Machine-learning estimates, not calculations

1. 2H-WS2 [P63/mmc], Cl on S's site next to a vacancy of S: ML-hybrid DFT (HSE06) binding energy (positive if they attract) (Fermi level at the conduction band's bottom) 0.5 eV
2. Si2N2O (disilicon dinitride oxide) [Cmc21], Re_Si–C_i center: estimated hybrid DFT (HSE06) (remark: shallow levels aren't counted) transition level above valence band (-2/-3) 6.17 eV
3. 2H-tungsten diselenide, N_Se–Fe_i center: surrogate hybrid DFT (HSE06) binding energy (positive if they attract) (Fermi level at the conduction band's bottom) 0.62 eV
4. garnet Y3Al5O12, migration of the vanadium interstitial, +3 charge state: estimated DFT (r2SCAN) migration barrier 1.12 eV
5. β-gallium(III) oxide [C2/m], B_Ga–Fe_Ga center: estimated hybrid DFT (HSE06) binding energy (positive if they attract) (B_Ga(0) + Fe_Ga(-1) → B_Ga–Fe_Ga(-1)) 0.18 eV
6. ZnTe [F-43m], Mg on Zn's site next to interstitial vanadium (V, which isn't a vacancy): ML-estimated hybrid DFT (HSE06) binding energy (positive if they attract) (Mg_Zn(0) + vanadium_i(0) → Mg_Zn–vanadium_i(0)) 0.17 eV
7. alpha-aluminum oxide [R-3c], Ca_Al–O_i center: surrogate hybrid DFT (HSE06) binding energy (positive if they attract) (Ca_Al(-1) + O_i(0) → Ca_Al–O_i(-1)) 0.65 eV
8. fluorite-type nickel disilicide, Mn–vacancy pair moving on the Si sublattice: estimated DFT (r2SCAN) migration barrier 1.79 eV
9. B4 zinc(II) oxide, Se_O–N_i center: ML-estimated hybrid DFT (HSE06) binding energy (positive if they attract) (Se_O(+1) + N_i(+2) → Se_O–N_i(+3)) 0.43 eV
10. diamond-cubic germanium [Fd-3m], Ru_Ge–O_i center: ML-estimated hybrid DFT (HSE06) binding energy (positive if they attract) (between neutral defects) 0.45 eV
11. cubic diamond (carbon), O_C–Te_C center: surrogate hybrid DFT (HSE06) (remark: shallow levels aren't counted) transition level above valence band (-1/-2) 5.11 eV
12. monoclinic hafnia, Al_Hf–Be_Hf center: ML-estimated hybrid DFT (HSE06) binding energy (positive if they attract) (between neutral defects) 1.5 eV
13. zinc-blende Si0.5Ge0.5 [F-43m], Ni_Ge–Si_i center, ordered alloy structure: ML-predicted hybrid DFT (HSE06) (remark: shallow levels aren't counted) transition level above valence band (0/-1) 1.05 eV
14. baddeleyite (zirconium dioxide), Be_Zr–Va_Zr center: ML-hybrid DFT (HSE06) (remark: shallow levels aren't counted) transition level above valence band (-1/-2) 1.66 eV
15. rutile SnO2 [P42/mnm], Al on Sn's site next to Mg on Sn's site: ML-hybrid DFT (HSE06) binding energy (positive if they attract) (between neutral defects) 1.01 eV
16. wurtzite aluminum nitride, migration of the Ta interstitial, +5 charge state: surrogate hybrid DFT (HSE06) migration barrier 2.19 eV